Surrogate-model predictions

{"compound": "monoclinic HfO2", "space_group": "P21/c", "system": "Te(O)–Ca(Hf) pair", "method": "surrogate HSE06", "binding energy (positive if they attract) (Ca_Hf(0) + Te_O(+4) → Ca_Hf–Te_O(+4)) [eV]": 3.38}